A fitted model's guesses (not calculations):

Crystal  Symmetry  Case  Functional  Remark  (+/0) defect level above the top of the valence band [eV]
thallium lanthanum selenide TlLaSe₂  R3̄m, no. 166  Tlᵢ  ML-HSE06 hybrid DFT  further charges may be stable  1.5